Estimated by a model fitted to DFT

Ag on Hf's site next to interstitial Ni in monoclinic HfO2 in P21/c was studied in ML-estimated HSE06, where its binding energy when E_F lies at mid-gap equals 1.88 eV.